Estimated by a model fitted to DFT

1. Sc2O3(110) (Ia-3)/NaHF2(01-12) (R-3m): estimated r²SCAN+rVV10 work of separation per unit area 1.2 J/m²
2. I-4 Zr3Te(100) on R-3m Ba2NF(10-14): estimated r²SCAN+rVV10 (remark: this method failed a lab check: work of separation) work of separation per unit area 1.6 J/m²
3. Nb3Pt(110) (Pm-3n)/Mo(110) (Im-3m): estimated r²SCAN+rVV10 work of separation per unit area 4.8 J/m²
4. Au(100) (Fm-3m)/Sn(100) (I4_1/amd): estimated r²SCAN+rVV10 work of separation per unit area 1.9 J/m²
5. HoS(100) (Fm-3m)/ZrRu(111) (Pm-3m): estimated r²SCAN+rVV10 work of separation per unit area 2.6 J/m²
6. Hf3Ge2(110) (P4/mbm)/CoPt(101) (P4/mmm): estimated r²SCAN+rVV10 work of separation per unit area 4 J/m²
7. WTe2(001) (Pmn2_1)/OsAs2(010) (Pnnm): estimated r²SCAN+rVV10 (remark: this method failed a lab check: work of separation) work of separation per unit area 0.4 J/m²
8. Gd3NbO7(100) (Cmcm)/CaCl2(010) (Pnnm): estimated r²SCAN+rVV10 work of separation per unit area 1.2 J/m²
9. Li(111) (Im-3m)/Sm(0001) (P6_3/mmc): estimated r²SCAN+rVV10 work of separation per unit area 1.3 J/m²
10. Fm-3m ScB12(111) on P63/mmc BN(0001): estimated r²SCAN+rVV10 (remark: this method failed a lab check: work of separation) work of separation per unit area 0.4 J/m²
11. Cu(100) (Fm-3m)/CuScO2(11-22) (P6_3/mmc): estimated r²SCAN+rVV10 (remark: this method failed a lab check: work of separation) work of separation per unit area 1.7 J/m²
12. P-3m1 Ta2C(01-11) on Pnma LaFeO3(100): estimated r²SCAN+rVV10 (remark: this method failed a lab check: work of separation) work of separation per unit area 2.6 J/m²